README: all listed values are machine-learned estimates of what the stated method would give and should not be cited as calculations or measurements. Some random noise has been added.

Going by ML-predicted HSE06 hybrid DFT, the incremental interstitial binding energy for a single gold interstitial bound to a complex of one vacancy and one Te on adjoining lattice sites in diamond-cubic Ge (Fd-3m) (remark: all defects neutral) should be about 3.9 eV.
Next is the Ni(001)/rock salt-structured TiN(001) boundary decorated with nitrogen at a coverage of 0.15 ML (remark: not checked against measurements), where ML-predicted r2SCAN meta-GGA puts the interfacial work of separation at 1.6 J/m^2.
Using ML-predicted r²SCAN+rVV10, we find that the work of separation for the Ag(001)/FeB-structured HfSi(111) interface after the addition of 2.1 atoms of sulfur per square nanometre (remark: this method has passed no lab check, and failed one on pairs that react) is 1.6 J/m^2.
The ML-predicted r2SCAN meta-GGA number for the film-substrate work of separation (including relaxation, with the impurity remaining on the surface where it is more stable) of Ti-terminated 312 MAX-structured Ti3AlC2(0001) covered first with 0.43 ML of fluorine and then with Ni(111) (remark: not checked against measurements) is 1.2 J/m^2.
Our ML-predicted HSE06 hybrid DFT estimate of the E_bind for neutral pair from neutral constituents (isolated defects minus complex) for a defect pair of a S atom occupying a N lattice site and a Ga atom occupying a B lattice site in BN (F-43m) is 0.7 eV.
Entry for antifluorite-structured Na2O(111) covered first with 1.9e14 hydrogen atoms per square centimetre and then with Ir(111) (remark: this method failed a lab check: a work of adhesion's change between two substrates): ML-predicted r²SCAN+rVV10 relaxed separation energy per unit area = about 1.23 J/m^2.
The table lists the ML-predicted HSE06 hybrid DFT E_bind for neutral pair from neutral constituents (positive means attraction) for Ga on Si's site next to Sn on Si's site in zinc-blende SiGe (F-43m, an ordered alloy) as 0.1 eV.
Based on ML-predicted HSE06 hybrid DFT, the binding energy for neutral defects (positive = bound) for a defect pair of Mg at the Ge position and Ga at the Ge position (Mg_Ge–Ga_Ge) in zinc-blende Si0.5Ge0.5 (chemically ordered alloy) is estimated at 0.5 eV.
For Pt on B's site next to Re on B's site in cubic BAs (F-43m), the ML-predicted HSE06 hybrid DFT E_bind (energy cost of separating the pair) for neutral defects is 1.2 eV.
ML-predicted r2SCAN meta-GGA predicts the bulk-to-interface transfer energy (dopant energy at the best interface site minus that in the semiconductor) for indium at a site normally held by Ge at the junction of NbO (relaxed from COD 1010410) and Ge(111) (remark: an idealized interface) to be about -1.6 eV.
The ML-predicted HSE06 hybrid DFT result for the binding energy (energy cost of separating the pair) for neutral pair from neutral constituents of Mn on Si's site next to O on Si's site in diamond cubic Si (Fd-3m) is 1.6 eV.
In the ML-predicted HSE06 hybrid DFT description of a Cl_{Ge}-As_{Ge} pair in diamond-cubic Ge (Fd-3m), the E_bind (isolated defects minus complex) for neutral defects is 1.03 eV.
For the binding energy (positive if they attract) (between neutral defects) of the titanium–cobalt complex (Tiᵢ–Coᵢ) in ordered Hf₀.₅Zr₀.₅O₂ (#7, long-range-ordered alloy), ML-predicted HSE06 hybrid DFT yields 0.6 eV.
For a system consisting of a defect pair of cadmium incorporated on the magnesium sublattice and phosphorus incorporated on the oxygen sublattice in B1 magnesium oxide, the ML-predicted HSE06 hybrid DFT Eb (isolated defects minus complex) for neutral pair from neutral constituents is 0.62 eV.
For Sc_W-O_i in 2H-tungsten diselenide (P63/mmc, No. 194), ML-predicted HSE06 hybrid DFT gives the binding energy (positive if they attract) (between neutral defects) as 0.91 eV.
